ML estimates for materials that may not exist (not calculations)

| formula | space group | method | energy of formation [eV per atom] |
|---|---|---|---|
| MgCo4 | #87 | ML-r2SCAN | 0.10 |